Cd2Ga6SnBiAu6 in F-43m
functional: ML-DFT (r2SCAN)
VLT (10 nm film): 17.5 %

Ga2AuAl in P4/mmm
functional: ML-DFT (r2SCAN)
VLT (10 nm film): 11.2 %

Nb3Zr2 in R-3m
functional: ML-DFT (r2SCAN)
VLT (10 nm film): 22.4 %

SrAu5In2 in P321
functional: ML-DFT (r2SCAN)
VLT (10 nm film): 28.2 %

Zr9C8Sb2 in P-6m2
functional: ML-DFT (r2SCAN)
VLT (10 nm film): 30.4 %

Ba2AgCu4P3 in P-4m2
functional: ML-DFT (r2SCAN)
VLT (10 nm film): 34.4 %

MnCrPtAg in F-43m
functional: ML-DFT (r2SCAN)
VLT (10 nm film): 27.8 %

HfTa2GaN in P4/mmm
functional: ML-DFT (r2SCAN)
VLT (10 nm film): 19.7 %

LuScB8Ru2Rh9 in C2/m
functional: ML-DFT (r2SCAN)
VLT (10 nm film): 21.0 %

La3Co2Rh3 in P63/mmc
functional: ML-DFT (r2SCAN)
VLT (10 nm film): 18.4 %

Nb24Al33Fe2Co14 in C2/m
functional: ML-DFT (r2SCAN)
VLT (10 nm film): 18.8 %

SrLaZn4 in P6/mmm
functional: ML-DFT (r2SCAN)
VLT (10 nm film): 33.2 %